Estimates for ideal, clean interfaces

* cubic ScPt (110) with a hexagonal BaAg$_{5}$ (10$\bar{1}$0) overlayer: estimated r2SCAN+rVV10 interfacial work of separation 1.83 J/m²
* rhombohedral alumina (11$\bar{2}$3) with a hexagonal tantalum diboride (0001) overlayer: estimated r2SCAN+rVV10 (remark: this method failed a lab check: work of separation) interfacial work of separation 2.26 J/m²
* cubic potassium tantalate (110) with an orthorhombic zirconium digermanide (010) overlayer: estimated r2SCAN+rVV10 (remark: this method failed a lab check: work of separation) interfacial work of separation 1.7 J/m²
* trigonal calcium iodide (0001) with a cubic copper (100) overlayer: estimated r2SCAN+rVV10 (remark: this method failed a lab check: work of separation) interfacial work of separation 0.33 J/m²
* orthorhombic calcium chloride (110) with a hexagonal scandium diboride (10$\bar{1}$1) overlayer: estimated r2SCAN+rVV10 (remark: this method failed a lab check: work of separation) interfacial work of separation 0.71 J/m²
* cubic SrHg (100) with a tetragonal Nb$_{5}$Te$_{4}$ (110) overlayer: estimated r2SCAN+rVV10 interfacial work of separation 1.16 J/m²
* cubic lithium bromide (100) with a tetragonal yttrium disilicide (101) overlayer: estimated r2SCAN+rVV10 (remark: this method failed a lab check: work of separation) interfacial work of separation 0.62 J/m²
* trigonal silica (10$\bar{1}$1) with a cubic molybdenum (100) overlayer: estimated r2SCAN+rVV10 (remark: this method failed a lab check: work of separation) interfacial work of separation 2.77 J/m²
* trigonal silicon nitride (10$\bar{1}$0) with a tetragonal ditantalum boride (101) overlayer: estimated r2SCAN+rVV10 (remark: this method failed a lab check: work of separation) interfacial work of separation 3.94 J/m²
* P63/mmc Tm(0001) on P4/mmm TiAlN2(001) [rock salt (100)]: estimated r2SCAN+rVV10 interfacial work of separation 2.8 J/m²
* cubic PrMg (111) with a hexagonal zirconium (0001) overlayer: estimated r2SCAN+rVV10 interfacial work of separation 2.51 J/m²
* cubic magnesium aluminate (110) with a cubic platinum (100) overlayer: estimated r2SCAN+rVV10 (remark: this method failed a lab check: work of separation) interfacial work of separation 1.4 J/m²
* rhombohedral Pt$_{2}$Te$_{3}$ (0001) with a hexagonal zirconium (10$\bar{1}$0) overlayer: estimated r2SCAN+rVV10 interfacial work of separation 2.48 J/m²
* orthorhombic Cu$_{3}$Sn (001) with an orthorhombic SrNbO$_{3}$ (010) overlayer: estimated r2SCAN+rVV10 interfacial work of separation 1.36 J/m²
* hexagonal cobalt (0001) with a hexagonal nickel antimonide (10$\bar{1}$0) overlayer: estimated r2SCAN+rVV10 interfacial work of separation 2.03 J/m²
* tetragonal copper gallium diselenide (103) with a hexagonal trititanium aluminide (20$\bar{2}$1) overlayer: estimated r2SCAN+rVV10 (remark: this method failed a lab check: work of separation) interfacial work of separation 2.76 J/m²
* cubic ZrW$_{2}$ (110) with a cubic Sc$_{3}$InN (110) overlayer: estimated r2SCAN+rVV10 interfacial work of separation 3.05 J/m²
* tetragonal ruthenium dioxide (100) with a cubic HoTl (100) overlayer: estimated r2SCAN+rVV10 interfacial work of separation 5.49 J/m²
* hexagonal tantalum diboride (10$\bar{1}$2) with a cubic indium monotelluride (110) overlayer: estimated r2SCAN+rVV10 interfacial work of separation 1.98 J/m²
* Pnma NiSi(011) on Pnma NdBO3(100): estimated r2SCAN+rVV10 (remark: this method failed a lab check: work of separation) interfacial work of separation 1.33 J/m²
* tetragonal VNi$_{3}$ (101) with a cubic TiW (100) [bcc (100)] overlayer: estimated r2SCAN+rVV10 interfacial work of separation 5.32 J/m²
* I4/mmm MoSi2(001) on Fm-3m LaH2(110): estimated r2SCAN+rVV10 interfacial work of separation 1.91 J/m²
* trigonal titanium diselenide (0001) with a tetragonal yttrium tetraboride (100) overlayer: estimated r2SCAN+rVV10 interfacial work of separation 1.28 J/m²
* cubic silver iodide (111)B with a hexagonal Ta$_{2}$GaC (0001) overlayer: estimated r2SCAN+rVV10 (remark: this method failed a lab check: work of separation) interfacial work of separation 2.11 J/m²